ML-r²SCAN+rVV10 predicts that Al0.7Nb0.25In0.05O1.75 glass (remark: a learned potential made the glass) has an E of 134 GPa. ML-r²SCAN+rVV10 gives Sn0.63In0.28Ta0.09O1.9 glass (remark: a learned potential made the glass) an E of 121 GPa. ML-DFT-r2SCAN predicts that Co0.36Fe0.35B0.2Cr0.09 glass (remark: a learned potential made the glass; the modulus is about 15% above a fully relaxed glass's) has an E of 176 GPa. ML-r²SCAN+rVV10 gives amorphous Si92Sr5Zr3 oxynitride with 23% N (remark: a learned potential made the glass) an E of 98 GPa. ML-r²SCAN+rVV10 gives La0.35Hf0.31Al0.29Zr0.05O1.68 glass (remark: a learned potential made the glass) an E of 111 GPa. ML-r²SCAN+rVV10 predicts that Ta0.78Ge0.12Ti0.06Si0.04O2.39 glass (remark: a learned potential made the glass) has an E of 88 GPa. ML-r²SCAN+rVV10 gives Te0.61Se0.3Mg0.09 glass (remark: a learned potential made the glass) an E of 20.1 GPa. ML-r²SCAN+rVV10 predicts that amorphous Ge8Se80Te12 (remark: a learned potential made the glass) has an E of 13.2 GPa. ML-r²SCAN+rVV10 gives Ba0.6La0.4O1.2 glass (remark: a learned potential made the glass) an E of 45.4 GPa. ML-r²SCAN+rVV10 predicts that Ni0.57Sb0.38H0.05 glass (2.672 g/cc) (remark: a learned potential made the glass) has an E of 97 GPa. ML-r²SCAN+rVV10 predicts that amorphous Ge65Mg25Ga10 oxide (remark: a learned potential made the glass) has an E of 79 GPa. ML-r²SCAN+rVV10 predicts that Ta0.78Ge0.11Ga0.11 glass (remark: a learned potential made the glass) has an E of 155 GPa. ML-r²SCAN+rVV10 predicts that Si0.4Zn0.38Sn0.22O1.62 glass (remark: a learned potential made the glass) has an E of 86 GPa. ML-r²SCAN+rVV10 predicts that La0.52Zr0.25Si0.23O1.74 glass (remark: a learned potential made the glass) has an E of 89 GPa. ML-r²SCAN+rVV10 predicts that Y0.46Si0.41Al0.13O1.7 glass (remark: a learned potential made the glass) has an E of 99 GPa. ML-r²SCAN+rVV10 predicts that amorphous Cu86Al14 oxide (remark: a learned potential made the glass) has an E of 80 GPa. ML-r²SCAN+rVV10 predicts that germanium gallium tungsten oxynitride glass (Ga/(Ge+Ga+W) = 0.24, W/(Ge+Ga+W) = 0.09, N/(N+O) = 0.59) (remark: a learned potential made the glass) has an E of 112 GPa. ML-r²SCAN+rVV10 gives Hf0.5La0.32Ta0.18O1.93 glass (remark: a learned potential made the glass) an E of 111 GPa. ML-r²SCAN+rVV10 predicts that Al0.56Mg0.16Ca0.15Si0.13O1.41 glass (remark: a learned potential made the glass) has an E of 111 GPa. ML-r²SCAN+rVV10 gives Se0.45As0.43Sb0.08Si0.04 glass (remark: a learned potential made the glass) an E of 17.3 GPa. ML-DFT-r2SCAN gives Ti0.67Ca0.18Mo0.08W0.07 glass (remark: a learned potential made the glass; the modulus is about 15% above a fully relaxed glass's) an E of 59 GPa. ML-r²SCAN+rVV10 gives Ta0.59Te0.25Sr0.16O2.13 glass (remark: a learned potential made the glass) an E of 69 GPa. ML-DFT-r2SCAN predicts that Ni0.61Ca0.32Ge0.07 glass (remark: a learned potential made the glass; the modulus is about 15% above a fully relaxed glass's) has an E of 56 GPa. ML-r²SCAN+rVV10 gives hafnium aluminum oxynitride glass (Al/(Hf+Al) = 0.33, N/(N+O) = 0.1) (remark: a learned potential made the glass) an E of 159 GPa.